# Machine-learning estimates for real and hypothetical materials (not calculations)

| compound | functional | remark | effective metal work function [eV] |
|---|---|---|---|
| a-HfSiO4 covered by AlBe | ML-r2SCAN | a learned potential made the glass; this method failed a lab check | 3.9 |
| a-HfO2 covered by W3Ni, with 4.5 interfacial O atoms per nm² | ML-r2SCAN | a learned potential made the glass; this method failed a lab check | 4.3 |
| a-ZrO2 covered by Sn3Ca | ML-r2SCAN | a learned potential made the glass; this method failed a lab check | 3.7 |
| a-HfO2 covered by crystalline HfTiRu2 | ML-r2SCAN | a learned potential made the glass; this method failed a lab check | 3.9 |
| a-Al2O3 covered by GaW, with 4.5 interfacial O atoms per nm² | ML-r2SCAN | a learned potential made the glass; this method failed a lab check | 4.7 |
| largely disordered MgSr on amorphous SiO2 | ML-r2SCAN | a learned potential made the glass; this method failed a lab check | 2.9 |
| a-ZrO2 covered by LuTi | ML-r2SCAN | a learned potential made the glass; this method failed a lab check | 3.6 |
| a-Al2O3 covered by AgCa | ML-r2SCAN | a learned potential made the glass; this method failed a lab check | 3.3 |
| Al3Lu on amorphous HfO2 | ML-r2SCAN | a learned potential made the glass; this method failed a lab check | 3.5 |
| crystalline Pd on amorphous HfO2 | ML-r2SCAN | a learned potential made the glass; this method failed a lab check | 5.2 |
| a-Al2O3 covered by Sn3Ta | ML-r2SCAN | a learned potential made the glass; this method failed a lab check | 4.4 |
| a-Al2O3 covered by Ti3Ag | ML-r2SCAN | a learned potential made the glass; this method failed a lab check | 3.8 |
| a-HfO2 covered by crystalline Pt3ZrN4 | ML-r2SCAN | a learned potential made the glass; this method failed a lab check | 4.4 |
| a-SiO2 covered by crystalline V3YN4 | ML-r2SCAN | a learned potential made the glass; this method failed a lab check | 3.5 |
| a-Al2O3 covered by Cu3V | ML-r2SCAN | a learned potential made the glass; this method failed a lab check | 4.1 |
| a-SiO2 covered by Cd3Pd | ML-r2SCAN | a learned potential made the glass; this method failed a lab check | 3.8 |
| a-ZrO2 covered by crystalline Zr3Ta, with 7 interfacial O atoms per nm² | ML-r2SCAN | a learned potential made the glass; this method failed a lab check | 3.6 |
| a-Al2O3 covered by crystalline NbZr, with 7 interfacial O atoms per nm² | ML-r2SCAN | a learned potential made the glass; this method failed a lab check | 3.6 |
| a-SiO2 covered by Ru3Sb | ML-r2SCAN | a learned potential made the glass; this method failed a lab check | 4.5 |
| a-SiO2 covered by Be3Tl | ML-r2SCAN | a learned potential made the glass; this method failed a lab check | 3.8 |
| a-SiO2 covered by HfRe | ML-r2SCAN | a learned potential made the glass; this method failed a lab check | 3.7 |
| a-HfO2 covered by crystalline HfPdC2 | ML-r2SCAN | a learned potential made the glass; this method failed a lab check | 4.3 |
| Mg3La on amorphous ZrO2 with 4.5 O/nm² between them | ML-r2SCAN | a learned potential made the glass; this method failed a lab check | 3.5 |
| a-HfO2 covered by BaTa | ML-r2SCAN | a learned potential made the glass; this method failed a lab check | 3.3 |
| a-HfSiO4 covered by crystalline AlTi | ML-r2SCAN | a learned potential made the glass; this method failed a lab check | 4.0 |
| a-HfO2 covered by crystalline Mo3AlC4 | ML-r2SCAN | a learned potential made the glass; this method failed a lab check | 4.0 |
| a-ZrO2 covered by Au3Zn, with 2 interfacial O atoms per nm² | ML-r2SCAN | a learned potential made the glass; this method failed a lab check | 5.0 |
| a-SiO2 covered by crystalline Ir3Tc | ML-r2SCAN | a learned potential made the glass; this method failed a lab check | 5.0 |
| a-HfO2 covered by AgPb | ML-r2SCAN | a learned potential made the glass; this method failed a lab check | 4.1 |
| a-Al2O3 covered by crystalline Ir3Ru | ML-r2SCAN | a learned potential made the glass; this method failed a lab check | 5.3 |
| a-HfO2 covered by NiTi | ML-r2SCAN | a learned potential made the glass; this method failed a lab check | 3.7 |
| a-Al2O3 covered by Nb3Mn | ML-r2SCAN | a learned potential made the glass; this method failed a lab check | 3.9 |